Approximate values from a learned model for materials that may not exist

## TiV2O6 (P41212)
ML-HSE06 results
high-frequency dielectric constant: 6.13

## monoclinic ScSr2SbO6
ML-HSE06 results
high-frequency dielectric constant: 3.72

## V2ZrBaO8 (I-4m2, no. 119)
ML-r²SCAN results
ion-clamped dielectric constant (r²SCAN): 4.30

## In5Ge5Si5SbP4 (Pmn21)
ML-r²SCAN results
ion-clamped dielectric constant (r²SCAN): 12.9

## Ba2(PO4)I (P21/c)
ML-r²SCAN results
high-frequency dielectric constant: 3.10

## CaMnHf2Se6 (P312)
ML-HSE06 results
high-frequency dielectric constant: 7.32

## ZnGe3AsP15 (P-1, no. 2)
ML-HSE06, on the structure from r²SCAN results
ε∞ (HSE06): 10.4

## TaCuLi2Te2Se2 (Cmm2, no. 35)
ML-HSE06 results
high-frequency dielectric constant: 4.76

## Cu2InAlS4 (I-42m)
ML-r²SCAN and r²SCAN+rVV10 results
high-frequency dielectric constant: 6.92

## Rb4U5O16Cl2 (P21/c)
ML-r²SCAN results
ion-clamped dielectric constant (r²SCAN): 3.57

## AmSb3Mo6O24 (P1, no. 1)
ML-r²SCAN+U and HSE06 results
high-frequency dielectric constant: 3.99

## Ba3GdSbCO9 (P-1)
ML-r²SCAN results
high-frequency dielectric constant: 3.71

## Al2MgSe4 (I-4, no. 82)
ML-r²SCAN and r²SCAN+rVV10 results
high-frequency dielectric constant: 4.95

## HgCu2Al2Mg3Te8 (I-42m, no. 121)
ML-HSE06, on the structure from r²SCANh results
ε∞ (HSE06): 6.89

## SrLu2F8 (P-4m2)
ML-r²SCAN results
high-frequency dielectric constant: 2.36

## InYSeO (P-6m2, no. 187)
ML-HSE06 results
high-frequency dielectric constant: 8.3